A fitted model's guesses.

## In(101)/MgF₂(110)
ML-r2SCAN+rVV10 with HSE06 band edges results
n-type SBH: 2.33 eV